Machine-learning estimates, not calculations

## zinc-blende Si0.5Ge0.5, nitrogen–lithium defect pair (N_Ge–Li_i), ordered alloy structure
surrogate DFT-HSE06 results
remark: shallow levels aren't counted
ε(0/+) − E_v: 0.06 eV

## 4H-SiC, chlorine–manganese defect pair (Cl_Si–Mn_i)
estimated DFT-HSE06 results
E_bind (positive if bound) for neutral defects: 2.45 eV

## β-Ga2O3, vacancy–carbon defect pair (V_Ga–C_i)
estimated DFT-HSE06 results
E_bind (positive if bound) for V_Ga^0 + C_i^2+ -> (V_Ga-C_i)^2+: 4.12 eV

## hexagonal La2O3, nitrogen–selenium defect pair (N_O–Se_O)
ML-predicted DFT-HSE06 results
remark: shallow levels aren't counted
ε(4+/5+) − E_v: 1.52 eV

## c-In2O3, calcium–vacancy defect pair (Ca_In–V_O)
ML-DFT-HSE06 results
E_bind (positive if bound) for neutral defects: 2.93 eV

## cubic Sc2O3, sulfur–titanium defect pair (S_O–Ti_Sc)
ML-predicted DFT-HSE06 results
E_bind (positive if bound) for S_O^0 + Ti_Sc^+ -> (S_O-Ti_Sc)^+: 0.51 eV

## monoclinic HfO2 [P21/c], As on O's site next to interstitial Be
ML-DFT-HSE06 results
remark: shallow levels aren't counted
ε(+/3+) − E_v: 1.86 eV

## θ-Al2O3, gallium–niobium defect pair (Ga_Al–Nb_Al)
ML-predicted DFT-HSE06 results
remark: shallow levels aren't counted
ε(+/2+) − E_v: 3.19 eV

## Si2N2O [Cmc21], Y migration by the interstitial mechanism, orthorhombic, charge +1
ML-estimated DFT-r2SCAN results
migration barrier: 0.94 eV

## GaN, aluminum–tellurium defect pair (Al_Ga–Te_N)
ML-DFT-HSE06 results
E_bind (positive if bound) for Fermi energy at the conduction band edge: 0.04 eV

## sphalerite ZnSe, B on Zn's site next to interstitial Cr
ML-estimated DFT-HSE06 results
remark: shallow levels aren't counted
ε(0/+) − E_v: 2.19 eV

## monoclinic ZrO2 [P21/c, monoclinic], aluminum hopping between interstitial positions, +3 charge state
surrogate DFT-HSE06 results
migration barrier: 2.25 eV

## Si, silver–nickel defect pair (Ag_Si–Ni_i)
ML-estimated DFT-HSE06 results
E_bind (positive if bound) for Ag_Si^0 + Ni_i^0 -> (Ag_Si-Ni_i)^0: 0.8 eV

## zinc-blende ZnS [F-43m], Al on Zn's site next to interstitial Co
surrogate DFT-HSE06 results
E_bind (positive if bound) for neutral defects: 0.83 eV

## 2H-WSe2, fluorine–titanium defect pair (F_Se–Ti_W)
ML-estimated DFT-HSE06 results
remark: shallow levels aren't counted
acceptor ionization energy (-/0): 0.26 eV

## AlN, oxygen–tantalum defect pair (O_N–Ta_Al)
ML-DFT-HSE06 results
remark: shallow levels aren't counted
ε(2+/3+) − E_v: 2.64 eV

## beta-Si3N4 [P63/m], Te on N's site next to interstitial H
surrogate DFT-HSE06 results
remark: shallow levels aren't counted
ε(0/2+) − E_v: 2.41 eV

## InP, diffusion of the C_P-V_P complex, neutral
ML-DFT-HSE06 results
migration barrier: 2.19 eV

## TiN [Fm-3m], Br migration by the vacancy mechanism, rock-salt, on N's site, paired with a vacancy of N
surrogate DFT-r2SCAN results
migration barrier: 3.52 eV

## rhombohedral LaAlO3 [R-3c, rhombohedral], scandium–titanium defect pair (Sc_La–Ti_La)
ML-predicted DFT-HSE06 results
E_bind (positive if bound) for neutral defects: 0.07 eV

## C [Fd-3m], W migration by the vacancy mechanism, diamond-cubic, on C's site, paired with a vacancy of C, charge +2
estimated DFT-r2SCAN results
migration barrier: 8.57 eV

## ordered Hf0.5Zr0.5O2 [Pc, monoclinic], iron–lithium defect pair (Fe_i–Li_i), ordered alloy structure
ML-predicted DFT-HSE06 results
E_bind (positive if bound) for Fe_i^0 + Li_i^+ -> (Fe_i-Li_i)^+: 0.19 eV

## GaAs, hafnium–sodium defect pair (Hf_Ga–Na_Ga)
ML-predicted DFT-HSE06 results
E_bind (positive if bound) for Hf_Ga^+ + Na_Ga^- -> (Hf_Ga-Na_Ga)^0: 0.42 eV

## cuprite Cu2O, hafnium–strontium defect pair (Hf_Cu–Sr_Cu)
ML-DFT-HSE06 results
E_bind (positive if bound) for Hf_Cu^+ + Sr_Cu^+ -> (Hf_Cu-Sr_Cu)^2+: -0.18 eV